Surrogate-model predictions

ML-estimated HSE06 run on monoclinic HfO2 (space group P21/c), N-on-O substitution and one Hf atom in an interstitial position on neighbouring sites finished: neutral complex dissociation energy = 3.95 eV